Surrogate-model predictions for real and hypothetical materials (not calculations)

compound  symmetry  case  method  remark  result
As2Ba3H5K3Pd2  P-1  -  ML-r2SCAN meta-GGA  -  electronic part of the relative permittivity (εel) 6.7
β-In0.5Al1.5O3/β-Ga0.5Al1.5O3 interface, pseudomorphic on β-Al0.25Ga1.75O3(−201)  -  -  an ML model of a dielectric-dependent hybrid + spin-orbit coupling  this method failed a lab check  VBO (first layer relative to the second layer) 0.4 eV
Ta2C/GaAs (001) Schottky junction  -  -  ML-r2SCAN meta-GGA  -  interface energy 1.2 J/m^2
defect chalcopyrite Al2Te4Zn  -  zinc-site vacancy, growth conditions most conducive to defect formation  ML-r2SCAN+rVV10 with HSE06 band edges  further charges may be stable  E_form (EF at midgap) 0.4 eV
CrF8Li6  I4/mmm  -  ML-HSE06 hybrid DFT  -  ΔHf -3.0 eV per atom
Cu2Li3O6Sb  C2/m  -  ML-r2SCAN+U  -  estimated band gap 2.2 eV
a-Sc0.48Si0.27La0.25OxNy (N/(N+O) = 0.36)  -  -  ML-HSE06 hybrid DFT  a learned potential made the glass  estimated Eg (with band tails) 3.8 eV
hexagonal La (0001)/CdF2 (111) junction  -  -  ML-r2SCAN+rVV10  this method failed a lab check  interfacial work of separation 2.5 J/m^2
NaTh2MgGa4Co2  I4/mmm  -  ML-r2SCAN meta-GGA  -  estimated band gap 0.0 eV
C10In3Nb20P5Si2  Ibam  -  ML-r2SCAN meta-GGA  -  shear modulus 106 GPa
O5Sc2Sn  Pnnm  (010) face  ML-r2SCAN meta-GGA  -  ionization energy 7.3 eV
amorphous Mg65Si27Al8 oxide  -  -  an ML model of a learned potential  -  mass density 2.8 g/cm³
As2S3Zn6  I-4m2  -  ML-r2SCAN+rVV10  -  compression modulus 74 GPa
AlBiV3  I4/mmm  (001) face  ML-r2SCAN+rVV10  -  surface energy γ 0.2 J/m^2
Ba2P2TeO9  P-1  -  ML-r2SCAN+rVV10  -  ΔHf -2.7 eV per atom
Pt2B (0001)/GeSb2Te4 (0001)  -  -  ML-r2SCAN+rVV10 with HSE06 band edges  this method failed a lab check  n-type SBH 0.0 eV
amorphous As52Ta32Mg13Ti3 oxide  -  -  ML-r2SCAN meta-GGA  a learned potential made the glass  formation energy per atom -2.4 eV per atom
Y3H6B2C3P5O20  P21  -  ML-HSE06 hybrid DFT  -  estimated band gap 6.5 eV
PbHfO3/SrSn0.25Hf0.75O3 interface, pseudomorphic on SrHfO3(001)  -  -  an ML model of a dielectric-dependent hybrid + spin-orbit coupling  this method failed a lab check  VBO (first layer relative to the second layer) 1.4 eV
P2Te2Y  I4/mmm  (103) face  ML-RPBE  -  energy of adsorption of OH (GGA-RPBE) -0.6 eV
ZrGa/a-ZrO2, interfacial oxygen 7 nm⁻²  -  -  ML-r2SCAN meta-GGA  a learned potential made the glass; this method failed a lab check  effective work function 3.8 eV
a-Se47Ga39Te14  -  -  ML-r2SCAN+D3  a learned potential made the glass  formation energy per atom -0.5 eV per atom
ErNi2Si2  I4/mmm  (001) surface  ML-r2SCAN meta-GGA  -  E_vac − EF 2.9 eV
BeReTa  Cmcm  (100) face  ML-DFT (PBEsol)  -  surface energy γ 3.3 J/m^2